Formula  Method  Interface energy [J/m²]
YB₁₂/CdTe (001) stack  ML-r2SCAN meta-GGA  1.64
Hf₄CuSi₄/Si (100) stack, with Be segregated at the interface  ML-r2SCAN meta-GGA  1.18
Mn₅Si₃/InGaP₂ (001) stack  ML-r2SCAN meta-GGA  2.12
YSi/O-terminated diamond (111) stack  ML-r2SCAN meta-GGA  -5.95
MoPt₂Si₃/CdZnTe₂ (001) stack  ML-r2SCAN meta-GGA  0.89
Er/GaN (0001̄) stack  ML-r2SCAN meta-GGA  -3.20
TaB on CdTe(110)  ML-r2SCAN meta-GGA  2.08
ScRu/GaN (0001) stack  ML-r2SCAN meta-GGA  0.83
V₂H/CdS (101̄0) stack  ML-r2SCAN meta-GGA  0.29
Zr₂Pd/AlN (0001) stack  ML-r2SCAN meta-GGA  1.57
Nb₃Te/SiGe (100) stack  ML-r2SCAN meta-GGA  0.59
V2Ga5 on Si(111), with segregated Ba  ML-r2SCAN meta-GGA  0.91